Predictions of a model fitted to DFT for possibly hypothetical materials (not calculations).

We ran ML-r2SCAN meta-GGA on BaSc<sub>2</sub>AlO (space group P4/mmm) and found that its ε<sub>2</sub> at 3 eV excluding the intraband (Drude) term is 8.7.
When Ni<sub>2</sub>Ir<sub>13</sub> (space group P-1) is calculated with ML-r2SCAN meta-GGA, the ε<sub>2</sub> at 3 eV excluding the intraband (Drude) term is 18.7.
We ran ML-r2SCAN meta-GGA on BaW<sub>6</sub>Te<sub>8</sub> (space group R-3) and found that its ε<sub>2</sub> at 3 eV excluding the intraband (Drude) term is 13.5.
When Sn5SbTe4 (space group I4) is calculated with ML-r²SCAN+rVV10, the ε<sub>2</sub> at 3 eV excluding the intraband (Drude) term is 12.3.
When Mg6RhSn2 (space group P-62m) is calculated with ML-r2SCAN meta-GGA, the ε<sub>2</sub> at 3 eV excluding the intraband (Drude) term is 15.1.
We ran ML-r2SCAN meta-GGA on Ca<sub>2</sub>Sn<sub>3</sub>Sb<sub>3</sub>Ru<sub>2</sub> (space group I4mm) and found that its ε<sub>2</sub> at 3 eV excluding the intraband (Drude) term is 15.0.
When DyMn2 (space group P63/mmc) is calculated with ML-r2SCAN meta-GGA, the ε<sub>2</sub> at 3 eV excluding the intraband (Drude) term is 11.1.
We ran ML-r2SCAN meta-GGA on Li<sub>2</sub>Dy<sub>2</sub>TlAu<sub>8</sub> (space group Pmmm) and found that its ε<sub>2</sub> at 3 eV excluding the intraband (Drude) term is 8.0.